# Approximate values from a learned model for real and hypothetical materials

Formula; Space group; Functional; Root-mean-square Fermi velocity [×10⁵ m/s]
Mg2Pt9In; P4/mmm; ML-r2SCAN; 4.28
GaTa5W2; I4/mmm; ML-r2SCAN; 4.04
Ag8In4La7; C2/m; ML-r2SCAN; 2.63
Ba10Pd2Y; Fmmm; ML-r2SCAN; 2.39
Ni2Zn9Zr3; Immm; ML-r2SCAN; 3.42
Ti2MnAl4BiPt9; R3m; ML-r2SCAN; 3.86
RuTe3Y4; Cmmm; ML-r2SCAN; 3.22
V8Te3Se9; Pm-3m; ML-r2SCAN+rVV10; 1.48
Be3CaLa6Sr2; P31m; ML-r2SCAN; 2.03
CoRu2Y3; P4/mmm; ML-r2SCAN; 5.23
Ba6Eu6Ge13Si9; Fmmm; ML-r2SCAN; 2.20
Au2PbY4; P6_3/mmc; ML-r2SCAN; 2.78